Y6Pt2Ti in Immm; ML-DFT-r2SCAN; interband contribution to ε2 at 2 eV: 18.4